Estimates, from a fitted model

Columns: ML-estimated bandgap [eV]; ML-estimated highest Raman-active frequency [cm⁻¹]; ML-estimated volume per atom V₀ [Å³]; ML-estimated bulk modulus B [GPa]; ML-estimated Debye temperature [kelvin]
As3H2NF12: 6.17 1596 13.51 13 205
Eu9Ga3MoO10F13: 2.09 646 14.38 90 326
Pb0.94Na0.06Te0.6Se0.35S0.05: 0.38 81.1 31.3 42 166
BaC0.96Zr0.04N2: 3.52 1997 17.17 58 254
FeTe0.99S0.01F: 1.16 385 18.76 44 238
Li3HoAs2: 1.02 359 17.53 53 368
Al2H14C4O5N2 [C2/c]: 5.96 3265 9.15 19 403
Rb3Er3As4Se16: 1.59 298 28.9 22 164
Rb6Cu8Ge4S15: 2.33 402 23.0 37 252
Ba0.4ScCuHg0.6S3: 1.72 353 20.2 64 268
In0.94C0.06N: 1.11 771 14.96 130 387
SrCdGeSe4 [Ama2]: 2.48 291 27.6 35 202
Sc2Ti2S2O5: 1.74 674 13.79 130 503
Cu1.8Na0.2ZnSnSe4: 1.06 251 23.3 56 238
TbMg2O5: 4.53 748 11.41 140 539
Li2Se2O7: 4.89 997 12.64 32 334
AgPtAsSe2: 0.54 268 20.6 80 202
NaB0.4Sb0.6C4O8: 3.51 1948 13.63 22 291
SnN1.8O0.2: 1.79 971 12.18 180 499
Ga0.3Eu0.001N1.699: 4.47 2250 15.71 17 258
SrMnEu2SeS4 [I4/mcm]: 1.34 341 23.2 59 246
Ca1.2Sr1.8AsN: 1.40 361 24.2 56 339
BaSe0.75S0.25: 3.38 169 34.8 43 211
Te2As2O9: 3.93 896 13.94 48 327